Surrogate-model predictions

ML-estimated r2SCAN+rVV10 predicts that Pm-3m Ti3InN(100) on Pnma YF3(010) (remark: this method failed a lab check: work of separation) has a W_sep of 0.64 J m⁻².